At the ML-r²SCAN level, orthorhombic Cs2 Hg1 O2 [Pna2₁] shows a vibrational free energy at 600 K of -212 meV per atom.